Estimates for ideal, clean interfaces

Calculations on a Pd (100) [Fm-3m]/FeAl3Si2 (001) [Pbcn] junction with estimated r2SCAN+rVV10 yield a work of separation per unit area of 4.9 J/m². Calculations on a TiGa3 (112) [I4/mmm]/HfN (100) [Fm-3m] junction with estimated r2SCAN+rVV10 yield a work of separation per unit area of 2.1 J/m². Calculations on a NbSe2 (0001) [P6_3/mmc]/InN (11-20) [P6_3mc] junction with estimated r2SCAN+rVV10 (remark: this method failed a lab check: work of separation) yield a work of separation per unit area of 0.6 J/m². Calculations on Au(001) on PtSi(011) (MnP structure) with estimated r2SCAN+rVV10 (remark: this method has passed no lab check, and failed one on pairs that react) yield an interface separation energy of 2.5 J/m². With estimated r2SCAN+rVV10, we obtain for I4/mcm Co2B(101) on P6222 NbGe2(10-10) a work of separation per unit area of 3.9 J/m². Calculations on an IrAs3 (110) [Im-3]/SiO2 (10-11) [P3_221] junction with estimated r2SCAN+rVV10 yield a work of separation per unit area of 1.4 J/m². With estimated r2SCAN+rVV10, we obtain for a TaNi2 (001) [I4/mmm]/FeAl6 (100) [Cmcm] junction a work of separation per unit area of 4.2 J/m². With estimated r2SCAN+rVV10, we obtain for a Zr (10-10) [P6_3/mmc]/LaNi2 (100) [Fd-3m] junction a work of separation per unit area of 3.5 J/m². With estimated r2SCAN+rVV10, we obtain for R-3 BiI3(01-12) on P-421m BaSe3(100) a work of separation per unit area of 0.5 J/m². Calculations on a W (110) [Im-3m]/MgB2 (10-11) [P6/mmm] junction with estimated r2SCAN+rVV10 yield a work of separation per unit area of 4.4 J/m². With estimated r2SCAN+rVV10, we obtain for a RbAlF4 (100) [P4/mbm]/RbN3 (101) [I4/mcm] junction a work of separation per unit area of 0.6 J/m². Calculations on a Ti9Se2 (100) [Pbam]/NiGe (001) [Pnma] junction with estimated r2SCAN+rVV10 yield a work of separation per unit area of 4 J/m².